Surrogate-model predictions

ML-predicted hybrid DFT (HSE06) predicts that C on O's site next to interstitial O in monoclinic ZrO2 [P21/c] has a binding energy (positive if they attract) (C_O(-2) + O_i(-2) → C_O–O_i(-4)) of -0.59 eV.
estimated hybrid DFT (HSE06) gives Hf_Al–Re_Al in theta-Al2O3 a binding energy (positive if they attract) (Hf_Al(+1) + Re_Al(+1) → Hf_Al–Re_Al(+2)) of -0.36 eV.
ML-estimated hybrid DFT (HSE06) gives C_i–H_i in wurtzite AlN a binding energy (positive if they attract) (C_i(+2) + H_i(+1) → C_i–H_i(+3)) of -0.37 eV.
ML-predicted hybrid DFT (HSE06) predicts that Pt_Si–Ti_Si in Si-I has a binding energy (positive if they attract) (Pt_Si(0) + Ti_Si(0) → Pt_Si–Ti_Si(0)) of 0.58 eV.